ordered Cd0.5Zn0.5Se in I-42d, lithium-on-zinc substitution | ML-HSE06 (remark: further charges may be stable) | trap level Et − Ev (0/-) 0.04 eV
ordered AgIn0.5Ga0.5O2 in P-3m1, silver-on-indium antisite | ML-r2SCAN with HSE06 band edges (remark: further charges may be stable) | trap level Et − Ev (0/-) 1.56 eV